Machine-learning estimates, not calculations

crystal; functional; separation work [J m-2]
P213 RuSi(110) on Aea2 Si2CN4(100); estimated r²SCAN+rVV10; 1.7